Estimated by a model fitted to DFT

* hexagonal CoSn(0001)/orthorhombic Cu3Sn(100): estimated r2SCAN+rVV10 work of interfacial separation 3.35 J/m2
* tetragonal YVO4(100)/rhombohedral KLaO2(0001): estimated r2SCAN+rVV10 work of interfacial separation 0.53 J/m2
* Cmc21 Si2N2O(100) on Fm-3m Ba2MgWO6(111): estimated r2SCAN+rVV10 work of interfacial separation 1.32 J/m2
* cubic KH(110)/tetragonal AlInAs2(001) [zincblende (100)]: estimated r2SCAN+rVV10 work of interfacial separation 1.09 J/m2
* cubic ScPtSb(110)/tetragonal CaWO4(101): estimated r2SCAN+rVV10 work of interfacial separation 0.92 J/m2
* cubic Ir(100)/cubic Li3NbO4(100): estimated r2SCAN+rVV10 (remark: this method failed a lab check: work of separation) work of interfacial separation 1 J/m2
* cubic LaZn(110)/cubic HfRu(110): estimated r2SCAN+rVV10 work of interfacial separation 2.92 J/m2
* cubic Al(110)/orthorhombic BiGaO3(001): estimated r2SCAN+rVV10 (remark: this method failed a lab check: work of separation) work of interfacial separation 1.27 J/m2
* Pt3Sn(111)/LiYF4(112): estimated r2SCAN+rVV10 (remark: this method failed a lab check: a work of adhesion's change between two substrates) work of separation (WoS) 0.45 J/m2
* cubic SrSe(100)/rhombohedral Ca2AsI(0001): estimated r2SCAN+rVV10 work of interfacial separation 0.2 J/m2
* cubic K3OI(110)/cubic La2Zr2O7(110): estimated r2SCAN+rVV10 work of interfacial separation 0.64 J/m2
* rhombohedral GeSb2Te4(0001)/rhombohedral MgPdF6(0001): estimated r2SCAN+rVV10 work of interfacial separation 0.68 J/m2
* Pm-3m TiRu(110) on R-3c AlF3(10-14): estimated r2SCAN+rVV10 (remark: this method failed a lab check: work of separation) work of interfacial separation 1.08 J/m2
* orthorhombic LaOS(110)/tetragonal Cs2HgO2(110): estimated r2SCAN+rVV10 work of interfacial separation 0.69 J/m2
* P6222 NbGe2(10-10) on Aea2 Si2CN4(100): estimated r2SCAN+rVV10 (remark: this method failed a lab check: work of separation) work of interfacial separation 1.75 J/m2
* cubic PdSb2(110)/cubic Si(110): estimated r2SCAN+rVV10 (remark: this method failed a lab check: work of separation) work of interfacial separation 2.29 J/m2
* P4/mmm SrNb4O6(001) on P63/mcm Hf5Ge3(10-10): estimated r2SCAN+rVV10 work of interfacial separation 2.18 J/m2
* cubic TbMg(110)/cubic YIr2(110): estimated r2SCAN+rVV10 work of interfacial separation 3.51 J/m2
* cubic TbZn(110)/cubic K2Te(111): estimated r2SCAN+rVV10 (remark: this method failed a lab check: work of separation) work of interfacial separation 0.62 J/m2
* tetragonal CdZnTe2(100) [zincblende (110)]/orthorhombic Ag2GeS3(110): estimated r2SCAN+rVV10 work of interfacial separation 0.34 J/m2
* cubic Cu(100)/TiO2(112) (I4_1/amd): estimated r2SCAN+rVV10 (remark: this method failed a lab check: work of separation) work of interfacial separation 0.84 J/m2
* Im-3m Li(110) on P63/mmc Pm(0001): estimated r2SCAN+rVV10 work of interfacial separation 1.44 J/m2
* tetragonal TaRu(101)/cubic ScPdSb(100): estimated r2SCAN+rVV10 (remark: this method failed a lab check: work of separation) work of interfacial separation 2.62 J/m2
* cubic HgF2(100)/tetragonal KrF2(101): estimated r2SCAN+rVV10 work of interfacial separation 0.37 J/m2
* cubic Li2Se(111)/cubic MnS(100): estimated r2SCAN+rVV10 work of interfacial separation 0.56 J/m2
* trigonal BaMg2P2(0001)/cubic Ge(111): estimated r2SCAN+rVV10 work of interfacial separation 1.12 J/m2
* Pm-3m KNiF3(100) on P21/m HfSe3(101): estimated r2SCAN+rVV10 work of interfacial separation 0.45 J/m2
* monoclinic NbSb2(10-1)/cubic Ag(100): estimated r2SCAN+rVV10 work of interfacial separation 1.38 J/m2
* P6/mmm HfB2(11-20) on Fd-3m Ge(100): estimated r2SCAN+rVV10 (remark: this method failed a lab check: work of separation) work of interfacial separation 2.6 J/m2
* cubic Nb(110)/hexagonal Ta2AlC(0001): estimated r2SCAN+rVV10 work of interfacial separation 5.52 J/m2
* cubic Cu(110)/hexagonal K3As(0001): estimated r2SCAN+rVV10 (remark: this method failed a lab check: work of separation) work of interfacial separation 0.89 J/m2
* Pnma TiSi(110) on I41md TaAs(001): estimated r2SCAN+rVV10 work of interfacial separation 3.85 J/m2